* tetragonal CsUO3Br [P-42_1c, no. 114]: ML-hybrid DFT (HSE06) predicted bandgap 3.57 eV
* Sr2Zn8Te5S5 [P21]: ML-hybrid DFT (HSE06) predicted bandgap 2.49 eV
* cubic AgSrZrTaO6 [F-43m, no. 216]: ML-hybrid DFT (HSE06) predicted bandgap 3.85 eV
* TlAlSe3 [Cc]: ML-DD-r²SCANH with spin-orbit coupling predicted bandgap 1.93 eV
* monoclinic K7Hg5S10 [C2/c, no. 15]: ML-hybrid DFT (HSE06) predicted bandgap 1.07 eV
* PbLi2SiS4 [P3121]: an ML model of an optimally tuned hybrid with spin-orbit coupling predicted bandgap 3.41 eV
* orthorhombic Nd2Sm4V3O15 [Pnma, no. 62]: ML-hybrid DFT (HSE06) (remark: 4f levels left out) predicted bandgap 2.35 eV
* Al7Ni14Pd7Au10 [P3m1]: ML-hybrid DFT (HSE06) predicted bandgap 0.00 eV
* orthorhombic BaCaGa4O8 [Pmna, no. 53]: ML-hybrid DFT (HSE06) predicted bandgap 4.89 eV
* PbZn7Al16O32 [P-43m]: ML-hybrid DFT (HSE06) predicted bandgap 4.02 eV
* tetragonal CaLa2GeC [P4/mmm, no. 123]: ML-hybrid DFT (HSE06) predicted bandgap 0.00 eV
* orthorhombic CuPb3Se4 [Pmn2_1, no. 31]: ML-hybrid DFT (HSE06) predicted bandgap 0.00 eV
* Ca9Eu3Sn4Se4 [P1]: ML-GW (G0W0 from HSE06) predicted bandgap 0.82 eV
* triclinic CaPbCu2SnTe4 [P1, no. 1]: ML-hybrid DFT (HSE06) predicted bandgap 0.81 eV
* Cs2Au2S3 [C2]: ML-hybrid DFT (HSE06) predicted bandgap 2.67 eV
* orthorhombic CaSi2Se5 [Pbam, no. 55]: ML-HSEsol predicted bandgap 2.23 eV
* KNa2Ag3As2 [R-3m]: ML-hybrid DFT (HSE06) predicted bandgap 0.95 eV
* triclinic K2CdAl3O12 [P1, no. 1]: ML-hybrid DFT (HSE06) predicted bandgap 3.58 eV
* monoclinic Zn2CuF6 [P2_1/m, no. 11]: ML-hybrid DFT (HSE06) predicted bandgap 4.81 eV
* rhombohedral Ba24PaV15O64 [R3m, no. 160]: ML-hybrid DFT (HSE06) predicted bandgap 4.73 eV
* triclinic La2Gd3H5S5O5 [P1, no. 1]: ML-hybrid DFT (HSE06) predicted bandgap 3.52 eV
* BiIrSe [Ia-3]: ML-hybrid DFT (HSE06) predicted bandgap 0.95 eV
* (NO)(AsF6) [P1]: ML-hybrid DFT (HSE06) predicted bandgap 4.89 eV
* monoclinic Co4MnO5 [C2/m, no. 12]: ML-hybrid DFT (HSE06) predicted bandgap 2.85 eV